Q: What does ML-HSE06 + spin-orbit coupling give for the Ge/InxAl1−xP (x = 0.25) heterojunction, pseudomorphic on GaAs(001) (remark: this method failed a lab check)?
A: The Ec(In0.25Al0.75P) - Ec(Ge) is -0.14 eV.